Machine-learning estimates, not calculations

Within ML-predicted r2SCAN+rVV10, rhombohedral Ba2PCl(0001) on an α-BaCu2S2(001) substrate is found to have a work of separation per unit area of 0.63 J m-2.
Within ML-predicted r2SCAN+rVV10, tetragonal TaMoN(001) on a β-Mo2N(101) substrate is found to have a work of separation per unit area of 3.18 J m-2.
Within ML-predicted r2SCAN+rVV10, rhombohedral MgTiO3(0001) on a SiO2(101) [P4_12_12] substrate is found to have a work of separation per unit area of 2.31 J m-2.
Within ML-predicted r2SCAN+rVV10, WC-type ZrTe(11-20) on a CsCl-type PrCd(110) substrate is found to have a work of separation per unit area of 1.57 J m-2.
Within ML-predicted r2SCAN+rVV10, fcc Rh(111) on a rutile IrO2(110) substrate is found to have a work of separation per unit area of 2.54 J m-2.
Within ML-predicted r2SCAN+rVV10, LaScO3(001) (orthorhombic perovskite structure) covered by CoAl(110) (remark: this method failed a lab check: a work of adhesion's change between two substrates) is found to have an interface separation energy of 1.56 J m-2.
Within ML-predicted r2SCAN+rVV10, P4/mmm SrNb4O6(001) on Im-3m Ta(110) is found to have a work of separation per unit area of 2.19 J m-2.
Within ML-predicted r2SCAN+rVV10, C15 YNi2(100) on a tetragonal Zr5Te4(100) substrate is found to have a work of separation per unit area of 1.8 J m-2.
D0a TaNi3(001) on an orthorhombic TiGe2(001) substrate was studied in ML-predicted r2SCAN+rVV10, where its work of separation per unit area equals 4.26 J m-2.
Within ML-predicted r2SCAN+rVV10, P63/mmc Be(10-11) on P4/mcc NbTe4(100) is found to have a work of separation per unit area of 0.66 J m-2.
trigonal Ti6O(0001) on a tetragonal ZrO2(001) substrate was studied in ML-predicted r2SCAN+rVV10 (remark: this method failed a lab check: work of separation), where its work of separation per unit area equals 3.32 J m-2.
Cu3Au-type PaIr3(110) on a rhombohedral Ba3As2O8(01-12) substrate was studied in ML-predicted r2SCAN+rVV10 (remark: this method failed a lab check: work of separation), where its work of separation per unit area equals 1.79 J m-2.
Pm-3m BaMoO3(111) on P-3m1 La2O3(0001) was studied in ML-predicted r2SCAN+rVV10 (remark: this method failed a lab check: work of separation), where its work of separation per unit area equals 1.22 J m-2.
tetragonal Mo2B(101) on a palmierite-type Sr3V2O8(01-12) substrate was studied in ML-predicted r2SCAN+rVV10 (remark: this method failed a lab check: work of separation), where its work of separation per unit area equals 1.54 J m-2.
Ti2N(101) (anti-rutile structure) covered by Cd(0001) was studied in ML-predicted r2SCAN+rVV10 (remark: this method has passed no lab check, and failed one on pairs that react), where its interface separation energy equals 2.1 J m-2.
Within ML-predicted r2SCAN+rVV10, fcc Al(110) on a 4H-CdBr2(0001) [4H polytype] substrate (remark: this method failed a lab check: work of separation) is found to have a work of separation per unit area of 0.25 J m-2.
Pnma Ca2Si(001) on I-42d SiO2(100) was studied in ML-predicted r2SCAN+rVV10, where its work of separation per unit area equals 3.13 J m-2.
tetragonal TiAl(101) on a trigonal BaMg2P2(0001) substrate was studied in ML-predicted r2SCAN+rVV10 (remark: this method failed a lab check: work of separation), where its work of separation per unit area equals 1.41 J m-2.
Within ML-predicted r2SCAN+rVV10, rhombohedral NaRhO2(10-14) on a tetragonal BaO2(001) substrate is found to have a work of separation per unit area of 0.76 J m-2.
Within ML-predicted r2SCAN+rVV10, rhombohedral NaBiO3(0001) on a rhombohedral ZnPtF6(01-12) substrate is found to have a work of separation per unit area of 0.41 J m-2.
trigonal PtSe2(0001) on a cubic Fe(110) substrate was studied in ML-predicted r2SCAN+rVV10, where its work of separation per unit area equals 1.94 J m-2.
Within ML-predicted r2SCAN+rVV10, C49 ZrSi2(010) on a rock-salt LiI(100) substrate (remark: this method failed a lab check: work of separation) is found to have a work of separation per unit area of 0.72 J m-2.
P63/mmc Ti2GaN(0001) on R-3m NaRhO2(0001) was studied in ML-predicted r2SCAN+rVV10 (remark: this method failed a lab check: work of separation), where its work of separation per unit area equals 1.04 J m-2.
B27-TiB(210) on a tetragonal GeO2(100) substrate was studied in ML-predicted r2SCAN+rVV10 (remark: this method failed a lab check: work of separation), where its work of separation per unit area equals 2.72 J m-2.
Within ML-predicted r2SCAN+rVV10, cubic InP(110) on a rhombohedral NaHF2(01-12) substrate is found to have a work of separation per unit area of 0.35 J m-2.
tetragonal Nb3B2(110) on a cubic BaS(100) substrate was studied in ML-predicted r2SCAN+rVV10 (remark: this method failed a lab check: work of separation), where its work of separation per unit area equals 1.42 J m-2.
Within ML-predicted r2SCAN+rVV10, P63/mmc InGaO3(0001) on I41/amd ZrSiO4(100) is found to have a work of separation per unit area of 1.04 J m-2.
Within ML-predicted r2SCAN+rVV10, Pa-3 PdAs2(111) on P63/mmc V2AlC(0001) is found to have a work of separation per unit area of 3.76 J m-2.
orthorhombic Hf3AlN(021) on a rhombohedral MgAl2Se4(0001) substrate was studied in ML-predicted r2SCAN+rVV10 (remark: this method failed a lab check: work of separation), where its work of separation per unit area equals 0.84 J m-2.
Within ML-predicted r2SCAN+rVV10, hexagonal CuS(0001) on a MAX-phase Ti2AlN(0001) substrate is found to have a work of separation per unit area of 4.84 J m-2.
P63/mmc MoSe2(0001) on Fm-3m K2Te(111) was studied in ML-predicted r2SCAN+rVV10, where its work of separation per unit area equals 0.26 J m-2.
Within ML-predicted r2SCAN+rVV10, cubic DyH2(110) on a monoclinic Hf2Te(100) substrate is found to have a work of separation per unit area of 1.47 J m-2.